These calculated values have been blurred a little, so none is exact.

Within the approximate HSE06 approximation, the segregation energy (from the interior of Ge) for GaAs on Ge(001) with Pb incorporated on Ge sites at the interface (1.55×10¹⁴ per cm²) takes the value -0.25 eV.
The approximate r2SCAN value of the segregation energy (from the interior of Ge) for H as an interstitial at the interface of Ge on Si(110) (1.59×10¹⁴ per cm²) is -0.1 eV.
Estimated segregation energy (from the interior of In0.25Ga0.75N) for H as an interstitial at the interface of In0.25Ga0.75N on GaN(0001) (2.85×10¹⁴ per cm²) (approximate HSE06): about -0.2 eV.
Approximate r2SCAN | Tl incorporated on Ge or Si sites at the boundary between the Ge layer and the underlying Si(001) (0.84×10¹⁴ per cm²) | segregation energy (from the interior of Si) | -0.37 eV
Property: segregation energy (from the interior of Si0.5Ge0.5); system: N replacing Ge or Si at the interface between Si₀.₅Ge₀.₅ and the Si(111) substrate (1.95×10¹⁴ per cm²) (remark: another sort of site lies lower; the alloy is an ordered stand-in); approximate r2SCAN value: -0.26 eV.
Going by approximate r2SCAN, the segregation energy (from the interior of In0.5Ga0.5As) for substitutional Bi on the As site at the In₀.₅Al₀.₅As/In₀.₅Ga₀.₅As(001) interface (1.44×10¹⁴ per cm²) should be about 0.01 eV.
The segregation energy (from the interior of In0.5Al0.5P) that approximate r2SCAN assigns to B substituting for Al, Ga or In at the In₀.₅Al₀.₅P/In₀.₅Ga₀.₅P(001) interface (1.55×10¹⁴ per cm²) is -0.13 eV.
For reference, the approximate r2SCAN segregation energy (from the interior of Si) for Sn replacing Ge or Si at the interface between Si₀.₇₅Ge₀.₂₅ and the Si(001) substrate (1.69×10¹⁴ per cm²) (remark: the alloy is an ordered stand-in) is about 0.0 eV.
For Te replacing Ge or Si at the interface between Si₀.₅Ge₀.₅ and the Si(001) substrate (1.69×10¹⁴ per cm²) (remark: the alloy is an ordered stand-in), approximate r2SCAN gives the segregation energy (from the interior of Si) as about -0.01 eV.
Approximate r2SCAN puts the segregation energy (from the interior of In0.5Ga0.5As) for the Sb-for-As or Sb-for-P substitution at the heterointerface of In₀.₅Ga₀.₅As on (001)-oriented InP (1.43×10¹⁴ per cm²) at 0.00 eV.
For Bi in place of Ge or Si at the interface of Si0.5Ge0.5 on Si(111) (1.95×10¹⁴ per cm²) (remark: the alloy is an ordered stand-in), the segregation energy (from the interior of Si) at the approximate HSE06 level of theory is about 0.0 eV.
